Surrogate-model predictions for materials that may not exist (not simulated directly):

- NaF(100)/Mg2Ge(111) heterointerface: ML-r2SCAN+rVV10 with HSE06 band edges valence offset (film less substrate) -7.0 eV